Estimates from a network trained on simulations for real and hypothetical materials

[ML-r2SCAN meta-GGA] barium iridium trioxide (BaIrO₃) in C2/c, No. 15, neutral barium-site vacancy, μ_Ba at the Ba-rich limit: unrelaxed formation energy = 7.4 eV
[ML-r2SCAN meta-GGA] CdScAsS in R3m, No. 160, neutral arsenic-site vacancy, μ_As at the As-rich limit: unrelaxed formation energy = 2.91 eV
[ML-r2SCAN meta-GGA] AgMgVO₄ in Pnma, No. 62, neutral oxygen-site vacancy, μ_O at the O-rich limit: unrelaxed formation energy = 5.00 eV
[ML-r2SCAN meta-GGA] Sb₃Au₂ in I4/mmm, No. 139, neutral gold-site vacancy, μ_Au at the Au-rich limit: unrelaxed formation energy = 0.70 eV